Approximate values: calculated results with some random noise added.

Density functional theory with approximate r2SCAN (VASP, relaxed) puts the change in electron Schottky barrier height for Sn for Si in the film (site 4, with 7 Ti and 3 Si as neighbours) at a contact of amorphous Ti0.50Si0.50 on Si, sample 3 at 0.1 eV.
Method: approximate r2SCAN+rVV10 with HSE06 band edges; property: CBM of the top layer relative to the bottom layer; structure: monolayer PdSe2 stacked on monolayer WSSe; value: 0.08 eV.
For reference, the approximate LDA (VASP, on a learned potential's structure, mesh ang: 32) ΔE_seg per defect for a Σ3(111) grain boundary in Ir with O in hole 2 is -1.51 eV.
[approximate r²SCAN] The peak energy of the highest guest-atom jump for V_Al-mediated Ge_Al diffusion in wurtzite aluminum nitride (q=-2) is about 3.0 eV.
Method: approximate r2SCAN (VASP, unrelaxed); property: change in electron Schottky barrier height; structure: the Se-on-Si defect in atomic layer 1 (site 1, next to 4 Si atoms) of the Si/amorphous Ni0.50Si0.50 junction, sample 3; value: about -0.76 eV.
